According to ML-r2SCAN meta-GGA, YB12 on Si(111) has an interfacial energy γ of 1.40 J/m^2.